Machine-learning estimates, not calculations

surrogate r²SCAN+rVV10 gives Sr(111)/Al-terminated Ti3AlC2(0001) (312 MAX type) (remark: this method has passed no lab check, and failed one on pairs that react) an interface separation energy of 1.6 J m-2.
surrogate r²SCAN+rVV10 gives PdGa(110)/Ni3Sn4(001) a work of separation per unit area of 2.08 J m-2.
surrogate r²SCAN+rVV10 gives Mo3Te4(10-11)/LuPd(100) a work of separation per unit area of 2.4 J m-2.
surrogate r²SCAN+rVV10 predicts that Ta2Se(001)/Ti2O(10-10) has a work of separation per unit area of 2.17 J m-2.